Surrogate-model predictions

BaSnO₃(100)/BeTe(110) interface by ML-r2SCAN+rVV10 -> work of separation 0.43 J/m^2
Ti-terminated Ti₂SC(0001) (211 MAX type)–Hf(0001) interface by ML-r2SCAN+rVV10 (remark: this method has passed no lab check, and failed one on pairs that react) -> work of separation 3.87 J/m^2
Al-terminated Ti₃AlC₂(0001) (312 MAX type)–Na(110) interface by ML-r2SCAN+rVV10 (remark: this method has passed no lab check, and failed one on pairs that react) -> work of separation 1.04 J/m^2
Sr₃GaN₃(0001)/PbCl₂(001) interface by ML-r2SCAN+rVV10 -> work of separation 1.01 J/m^2
NbSi₂(0001) (C40 type)–Pd(111) interface by ML-r2SCAN+rVV10 (remark: this method has passed no lab check, and failed one on pairs that react) -> work of separation 4.34 J/m^2
Nb₃Si₂(111)/Ag(111) interface by ML-r2SCAN+rVV10 -> work of separation 2.49 J/m^2
Pnma SrRuO3(100) on F-43m VFeSb(110) by ML-r2SCAN+rVV10 (remark: this method failed a lab check: work of separation) -> work of separation 3.06 J/m^2
LuRh₂(100)/ScPt₃(110) interface by ML-r2SCAN+rVV10 -> work of separation 4.37 J/m^2
C2/m CoGe(100) on R-3c NaNO3(10-11) by ML-r2SCAN+rVV10 (remark: this method failed a lab check: work of separation) -> work of separation 0.43 J/m^2
Pm-3m HfIr3(111) on Pnma Co2Si(001) by ML-r2SCAN+rVV10 -> work of separation 4.76 J/m^2
I41/amd Sn(110) on Pm-3m CsCl(100) by ML-r2SCAN+rVV10 (remark: this method failed a lab check: work of separation) -> work of separation 0.23 J/m^2
TaO₂(100)/GaS(0001) interface by ML-r2SCAN+rVV10 (remark: this method failed a lab check: work of separation) -> work of separation 0.2 J/m^2
Nb₃Au(110)/PtSi(101) interface by ML-r2SCAN+rVV10 -> work of separation 4.13 J/m^2
Im-3m Na(100) on I4/mcm Hf2Si(001) by ML-r2SCAN+rVV10 -> work of separation 1.16 J/m^2
P63/mmc Ti(0001) on P6/mmm VB2(10-11) by ML-r2SCAN+rVV10 -> work of separation 5.18 J/m^2
Co₂MnAl(110)/ZnAl₂O₄(110) interface by ML-r2SCAN+rVV10 (remark: this method failed a lab check: work of separation) -> work of separation 1.7 J/m^2
WSi₂(001)/ScGe₂(010) interface by ML-r2SCAN+rVV10 -> work of separation 2.69 J/m^2
P6/mmm ScB2(10-11) on Pm-3m FeNi3(110) by ML-r2SCAN+rVV10 -> work of separation 3.54 J/m^2
Bi₂Ru₂O₇(111)/Bi₂Se₃(0001) interface by ML-r2SCAN+rVV10 (remark: this method failed a lab check: work of separation) -> work of separation 0.55 J/m^2
WO₃(001) (monoclinic tungsten trioxide type)–Ir(111) interface by ML-r2SCAN+rVV10 (remark: this method failed a lab check: a work of adhesion's change between two substrates) -> work of separation 0.71 J/m^2
Co₂Si(001)/Ta₃Al₂C(110) interface by ML-r2SCAN+rVV10 -> work of separation 4.98 J/m^2
Hf(101̄1)/PbBrF(001) interface by ML-r2SCAN+rVV10 (remark: this method failed a lab check: work of separation) -> work of separation 1.55 J/m^2
Ir₄Si₅(001)/VB₂(101̄2) interface by ML-r2SCAN+rVV10 -> work of separation 4.12 J/m^2
Ac(100)/Ru₂B₃(101̄2) interface by ML-r2SCAN+rVV10 -> work of separation 3.23 J/m^2
MgCN₂(011̄2)/SiO₂(001) [I4̄2d] interface by ML-r2SCAN+rVV10 -> work of separation 1.19 J/m^2
P6/mmm AlB2(10-12) on P63/mmc Pm(0001) by ML-r2SCAN+rVV10 -> work of separation 3.21 J/m^2
CoGa(110)/Cr₂AlC(101̄0) interface by ML-r2SCAN+rVV10 -> work of separation 2.47 J/m^2
YSe(100)/Rh₂P(111) interface by ML-r2SCAN+rVV10 -> work of separation 2.09 J/m^2
Ag₃AsS₄(110)/AgCd₂GaS₄(110) interface by ML-r2SCAN+rVV10 -> work of separation 0.69 J/m^2
Rh₂P(111)/CaI₂(0001) interface by ML-r2SCAN+rVV10 (remark: this method failed a lab check: work of separation) -> work of separation 0.4 J/m^2
P6/mmm YbSi2(10-11) on P4mm BaTiO3(110) by ML-r2SCAN+rVV10 (remark: this method failed a lab check: work of separation) -> work of separation 1.51 J/m^2
P63/mmc Ru(10-10) on Fm-3m SrSe(100) by ML-r2SCAN+rVV10 (remark: this method failed a lab check: work of separation) -> work of separation 1.88 J/m^2